compound	space group	case	functional	remark	result
MoNi4 deposited on AlN(0001)	-	-	ML-r2SCAN	-	interfacial energy γ 2.6 J/m²
Nb3Zn3N	Cmmm	-	ML-r2SCAN	-	E_form -0.6 eV atom⁻¹
In2O5Sn	Pnnm	-	ML-HSE06	-	clamped-ion dielectric permittivity ε(∞) 3.5
MnIr2F12	P-1	(010) surface, from the bulk band edges	ML-r2SCAN+U+rVV10	-	VBM depth below vacuum 8.5 eV
a-HfO2–largely disordered Os3Ca interface	-	-	ML-r2SCAN	a learned potential made the glass; this method failed a lab check	EWF 3.8 eV
Co3Cr3FeGe16Mn (1 1 0) surface	Cmmm	-	ML-r2SCAN	-	surface energy per unit area 1.1 J/m²
Ni(111) on WSi2(110) (molybdenum disilicide structure)	-	-	ML-r2SCAN+rVV10	this method failed a lab check	work of separation W_sep 4.6 J/m²
amorphous Al2O3-Ta2O5-SiO2 (molar ratio 55.4:23.2:21.4)	-	-	an ML model of a learned potential	-	mass per unit volume 4.3 g/cm^3